* Au2AlY (R3m, No. 160): ML-r2SCAN meta-GGA v_t 1.98 km s⁻¹
* Ba2Sn11O24 (P1, No. 1): ML-r2SCAN meta-GGA v_t 2.88 km s⁻¹
* La5Zr6Zn (Immm, No. 71): ML-r2SCAN meta-GGA v_t 1.91 km s⁻¹
* Ti5NbPd4 (P4/mmm, No. 123): ML-r2SCAN meta-GGA v_t 2.17 km s⁻¹
* Ba4Al3TlCr4F28 (P-1, No. 2): ML-r2SCAN meta-GGA v_t 2.38 km s⁻¹
* MnSnF4 (I4_1md, No. 109): ML-r2SCAN+U v_t 1.78 km s⁻¹
* Sr6Pt2N (P2_1/c, No. 14): ML-r2SCAN meta-GGA v_t 1.67 km s⁻¹
* MgPdSn2 (P-3m1, No. 164): ML-r2SCAN meta-GGA v_t 1.91 km s⁻¹
* SrGaAl (C2/m): ML-r2SCAN meta-GGA v_t 2.89 km s⁻¹
* CoAlCr4S8 (F-43m, No. 216): ML-r2SCAN meta-GGA v_t 3.50 km s⁻¹
* LaRh3 (R-3m, No. 166): ML-r2SCAN meta-GGA v_t 2.04 km s⁻¹
* Ca3TiZn2As4 (C2/m, No. 12): ML-r2SCAN meta-GGA v_t 2.73 km s⁻¹
* Gd6MnRh2 (P-62m, No. 189): ML-r2SCAN meta-GGA v_t 1.56 km s⁻¹
* NbSe2I6 (P-1, No. 2): ML-r2SCAN+rVV10 v_t 1.163 km s⁻¹
* AgMg2InSe4 (Cm, No. 8): ML-r2SCAN+rVV10 v_t 1.73 km s⁻¹
* Sr2La4Ni3As9Rh12 (I4/mmm, No. 139): ML-r2SCAN meta-GGA v_t 2.47 km s⁻¹
* SrScAsO (P6_3mc, No. 186): ML-r2SCAN meta-GGA v_t 2.87 km s⁻¹
* SrLaBi (I4/mmm, No. 139): ML-r2SCAN+rVV10 v_t 1.89 km s⁻¹
* La6F5Te (C2/m, No. 12): ML-r2SCAN+rVV10 v_t 2.13 km s⁻¹
* Mo3In3N (Fd-3m, No. 227): ML-r2SCAN meta-GGA v_t 2.71 km s⁻¹
* Mo4PdGa12 (Im-3m, No. 229): ML-r2SCAN meta-GGA v_t 3.00 km s⁻¹
* La5Dy5Sn2Ge4 (R-3m): ML-r2SCAN meta-GGA v_t 2.17 km s⁻¹
* DyPt2Si2 (Immm): ML-r2SCAN meta-GGA v_t 2.02 km s⁻¹
* Ti3SiC2 (P6_3/mmc, No. 194): ML-r2SCAN meta-GGA v_t 5.74 km s⁻¹